Estimated by a model fitted to DFT

film of Nb3B2 (110) on Sc2C (0001); ML-predicted r2SCAN+rVV10; work of separation: 3.8 J/m²
film of W2C (010) on Li2ZrF6 (10-11); ML-predicted r2SCAN+rVV10 (remark: this method failed a lab check: work of separation); work of separation: 1.1 J/m²
Im-3m Ta(110) on I-4 Cu2ZnSnS4(100); ML-predicted r2SCAN+rVV10 (remark: this method failed a lab check: work of separation); work of separation: 3 J/m²
film of Se (10-10) on BiOF (001); ML-predicted r2SCAN+rVV10; work of separation: 0.3 J/m²
film of RbIO3 (11-20) on Pr2O2Te (103); ML-predicted r2SCAN+rVV10; work of separation: 0.8 J/m²
film of Nb (100) on SiTe2 (0001); ML-predicted r2SCAN+rVV10; work of separation: 3.3 J/m²
film of ZnO2H2 (101) on rhombohedral Al2O3 (01-12); ML-predicted r2SCAN+rVV10; work of separation: 1.4 J/m²
film of NiSb (10-11) on ScSe (100); ML-predicted r2SCAN+rVV10; work of separation: 1.8 J/m²
Pnma SrNbO3(010) on Pa-3 SrN2O6(100); ML-predicted r2SCAN+rVV10 (remark: this method failed a lab check: work of separation); work of separation: 2.6 J/m²
Im-3m Mo(110) on Fm-3m NdSb(100); ML-predicted r2SCAN+rVV10; work of separation: 2.4 J/m²
Zn(0001) on YSi(111) (CrB structure); ML-predicted r2SCAN+rVV10 (remark: this method has passed no lab check, and failed one on pairs that react); work of separation: 1.6 J/m²
film of TiAl3 (001) on ZrS (001); ML-predicted r2SCAN+rVV10; work of separation: 1.5 J/m²